At the ML-r2SCAN level, hexagonal FO<sub>12</sub>Sn<sub>5</sub>Ta<sub>3</sub> (P6<sub>3</sub>/m, no. 176) shows an effective mass of holes of 2.85 m0.